Within ML-r²SCAN, RhO₂ on AlGaSb₂(001) is found to have an areal energy density of the interface of -5.26 J/m².

Within ML-r2SCAN+rVV10 with HSE06 band edges, a TaN(101̄1) (P6̄2m) contact to Ca₃WO₆(010) (remark: this method failed a lab check) is found to have an n-SBH of 0.46 eV.

InAs0.4375P0.5625/Al0.3125Ga0.6875Sb on InP(110) was studied in ML-HSE06+SOC (remark: this method failed a lab check), where its VBM of InAs₀.₄₃₇₅P₀.₅₆₂₅ relative to Al₀.₃₁₂₅Ga₀.₆₈₇₅Sb equals -0.90 eV.

Ru₂B₃ on Ga₂AsSb(001) was studied in ML-r2SCAN with HSE06 band edges (remark: this method failed a lab check), where its n-SBH equals 0.08 eV.